Estimated by a model fitted to DFT

| Crystal | Space group | Case | Functional | Remark | Result |
|---|---|---|---|---|---|
| monoclinic hafnium dioxide | - | magnesium–lutetium defect pair (Mg_Hf–Lu_Hf) | estimated DFT-HSE06 | shallow levels aren't counted | E(3−/−) - E_VBM 1.68 eV |
| c-boron nitride | - | fluorine–bromine defect pair (F_N–Br_N) | ML-predicted DFT-HSE06 | - | pair binding energy (positive if bound) for (Br_N–F_N)^{-} from Br_N^{0} + F_N^{-} 2.45 eV |
| hafnium zirconate | Pc | cobalt–vacancy defect pair (Co_i–V_Hf), ordered alloy structure | ML-DFT-HSE06 | shallow levels aren't counted | E_CBM - E(2−/−) 3.26 eV |
| SrTiO3 | I4/mcm | Ni migration by the interstitial mechanism, tetragonal, charge +2 | surrogate DFT-HSE06 | - | migration barrier 2.02 eV |